Estimates, from a fitted model

Columns: ML-estimated volume resistivity [μΩ·cm]; ML-estimated Knoop hardness [gigapascals]; ML-estimated thermal conductivity κ [W/(m K)]; ML-estimated heat of formation [eV/atom]; ML-estimated point of fusion [K]
YbO2Ir3 = 109 7.9 12 -1.15 2100
Ta3FeS4 = 263 6.0 3.7 -1.02 1800
Pt13La = 26.2 2.11 29 -0.19 2000
Zr2LiSb3 = 75 3.83 12 -0.79 1600
Ni4PrP12 = 157 11.0 7.7 -0.53 1400
Ga9BaGe2 = 43.2 3.58 18 -0.23 720
Fe2CaSb2 = 210 2.80 2.5 -0.38 1400
ZrRh3C = 59 5.5 5.4 -0.59 1900
HoSn4Ge (Cmmm) = 37.2 1.69 21 -0.37 860
CeSiPd3 = 88 4.76 7.0 -0.89 1500
TlNb2B = 32.4 5.6 29 -0.33 1800
NaGe2Sb2 = 136 2.12 4.6 -0.14 750
Co2Ba = 112 2.29 8 0.14 1100
MnYb2Ge7Ni4 = 85 6.1 9 -0.48 1300
NdSiRh3 = 47.6 4.92 18 -0.86 1800
Pr0.98Ce0.02B2 = 55 12.0 24 -0.56 2200
Ni0.1W0.9 = 30.9 10.0 29 0.04 2800
ErRh0.75Co2.25Ge2 (Imma) = 61 7.8 12 -0.60 1600
CaMg2Si2 = 70 4.70 6.2 -0.37 1400
RuLaGe3 = 40.4 3.41 20 -0.66 1500
Fe3GdC = 195 7.1 7.8 -0.24 1700
V2NiTe4 = 545 2.75 1.7 -0.43 1200
Mo0.95Nb0.05 = 7.2 3.11 120 -0.01 2700
EuCl0.048O0.912 = 281 4.98 2.4 -3.16 2300